Learned estimates of DFT results for real and hypothetical materials

Pd4CuSn(001) slab in C2/m by ML-r2SCAN → specific surface energy 1.38 J m⁻²
CoMn2O5 in Cmcm by ML-HSE06 → ε_∞ 6.60
Be2InNbO6 in Fm-3m, O vacancy (V_{O}) by ML-r2SCAN with HSE06 band edges (remark: further charges may be stable) → transition level ε(1+/0) measured from the VBM 3.48 eV
CaTa2N4 in P21 by ML-HSE06 → low-frequency dielectric constant 16.6
TiMnPtAl in F-43m, temperature: 300 K by ML-r2SCAN → monoisotopic lattice thermal conductivity 20.9 W/(m·K)
BaZrO3/BaSn0.25Ge0.75O3 on Sr0.5Pb0.5HfO3(001) by an ML model of a dielectric-dependent hybrid + spin-orbit coupling (remark: this method failed a lab check) → ΔE_v (BaZrO3 relative to BaSn0.25Ge0.75O3) -0.50 eV
AgB4O6F in C2 by ML-HSE06 → estimated bandgap 5.39 eV
C12H7F4Br2NO in P-1 by ML-r2SCAN+rVV10 → effective mass (holes) 7.8 m_e